Estimates for ideal, clean interfaces

- CdSnAs$_{2}$(100)/cubic CuI(100) junction: ML-estimated r²SCAN+rVV10 interfacial work of separation 0.6 J m-2
- P63/mmc Os(10-11) on P4/mbm V3B2(100): ML-estimated r²SCAN+rVV10 interfacial work of separation 5.9 J m-2
- Co$_{2}$MnSn(100)/ZrCoBi(100) junction: ML-estimated r²SCAN+rVV10 (remark: this method failed a lab check: work of separation) interfacial work of separation 3.5 J m-2
- Ta$_{4}$AlC$_{3}$(0001)/LaS(100) junction: ML-estimated r²SCAN+rVV10 interfacial work of separation 1.9 J m-2
- PtCoO$_{2}$(11-20)/In(101) junction: ML-estimated r²SCAN+rVV10 interfacial work of separation 2.1 J m-2
- Tl(0001)/antifluorite-structured Li$_{2}$O(110): ML-estimated r²SCAN+rVV10 (remark: this method failed a lab check: a work of adhesion's change between two substrates) interfacial work of separation 0.5 J m-2
- Pnma NiGe(001) on P-31m SrSb2O6(10-12): ML-estimated r²SCAN+rVV10 (remark: this method failed a lab check: work of separation) interfacial work of separation 1.7 J m-2
- hexagonal Co(10-11)/Na$_{3}$Sb(0001) junction: ML-estimated r²SCAN+rVV10 (remark: this method failed a lab check: work of separation) interfacial work of separation 1.1 J m-2
- LaCd(100)/Si$_{3}$Ge(110) [diamond structure (100)] junction: ML-estimated r²SCAN+rVV10 (remark: this method failed a lab check: work of separation) interfacial work of separation 3.2 J m-2
- Ti$_{8}$C$_{5}$(01-12)/NdTe(100) junction: ML-estimated r²SCAN+rVV10 interfacial work of separation 1.6 J m-2
- LaSn$_{3}$(100)/SrF$_{2}$(111) junction: ML-estimated r²SCAN+rVV10 (remark: this method failed a lab check: work of separation) interfacial work of separation 0.6 J m-2
- MnAs(10-10)/Mo$_{2}$B(101) junction: ML-estimated r²SCAN+rVV10 interfacial work of separation 2.9 J m-2
- I4/mmm ZrH2(112) on Pm-3m MgAg(100): ML-estimated r²SCAN+rVV10 interfacial work of separation 2 J m-2
- Ta$_{2}$Te$_{3}$(20-1)/ZrSiS(001) junction: ML-estimated r²SCAN+rVV10 interfacial work of separation 0.3 J m-2
- CoGe$_{2}$(111)/Sn(100) junction: ML-estimated r²SCAN+rVV10 interfacial work of separation 1.4 J m-2
- Sc$_{3}$InN(111)/Li$_{2}$CeP$_{2}$(0001) junction: ML-estimated r²SCAN+rVV10 (remark: this method failed a lab check: work of separation) interfacial work of separation 1.4 J m-2
- LaPt$_{2}$(110)/AuZn(100) junction: ML-estimated r²SCAN+rVV10 interfacial work of separation 2.8 J m-2
- Ce(001)/CrB-structured TaB(101): ML-estimated r²SCAN+rVV10 (remark: this method has passed no lab check, and failed one on pairs that react) interfacial work of separation 3.4 J m-2
- ScAlN$_{2}$(010) [wurtzite (10-10)]/LaYO$_{3}$(100) junction: ML-estimated r²SCAN+rVV10 interfacial work of separation 1.8 J m-2
- Immm Li2PdO2(011) on P-3m1 Cs2PtC2(10-10): ML-estimated r²SCAN+rVV10 interfacial work of separation 0.3 J m-2
- Pd(001) on NiGe(111) (MnP structure): ML-estimated r²SCAN+rVV10 (remark: this method has passed no lab check, and failed one on pairs that react) interfacial work of separation 3.8 J m-2
- Na(100)/BaMg$_{2}$Sb$_{2}$(0001) junction: ML-estimated r²SCAN+rVV10 (remark: this method failed a lab check: work of separation) interfacial work of separation 0.5 J m-2
- SrHg(110)/MoSe$_{2}$(0001) junction: ML-estimated r²SCAN+rVV10 (remark: this method failed a lab check: work of separation) interfacial work of separation 0.8 J m-2
- Pnma Nb2C(100) on Fm-3m VH2(111): ML-estimated r²SCAN+rVV10 interfacial work of separation 2.7 J m-2